Estimates for ideal, clean interfaces

Cu3Al (100) on VRh3 (111); surrogate r²SCAN+rVV10; separation work 4.53 J/m^2
Ti (10-11) on PtTe (0001); surrogate r²SCAN+rVV10; separation work 2.48 J/m^2